# Output of a DFT surrogate for real and hypothetical materials (not simulated directly)

We ran ML-r2SCAN+U, with HSE06's ε∞ on Ba2 Mn1 O3 in C2/c and found that its low-frequency dielectric constant is 17.5.

We ran ML-HSE06 on Cl-site Se in Bi1 Cl3 in R-3 (remark: further charges may be stable) and found that its trap level Et − Ev (0/−) is 1.88 eV.